Please note that all values here are machine-learned estimates of the indicated method's results, not actual calculations or measurements. Some random noise has been added.

Density functional theory with surrogate r2SCAN puts the impurity-modified work of separation for W(110) on CaF2(111) (fluorite structure) with 2.6 atoms of Cl per square nanometre where the two meet (remark: not checked against measurements) at 0.08 J/m².
Surrogate HSE06 puts the pair stabilization energy (energy saved by combining two neutral defects into a neutral complex) for the first-neighbour pair formed by one Br atom in place of a host O atom and Ti on the Mg sublattice in rock-salt MgO at -0.20 eV.
The table lists the surrogate HSE06 binding energy for the Na_Ge substitutional defect next to one Be atom in place of a host Ge atom in SiGe (remark: all defects neutral) as 1.3 eV.
Q: What is the surrogate r2SCAN solute segregation energy (energy with the dopant at its preferred interface site less that with it in the semiconductor) for the Fe interstitial at an interface site in the GdSi2/Si(001) stack (remark: an idealized interface)? A: -3.1 eV.
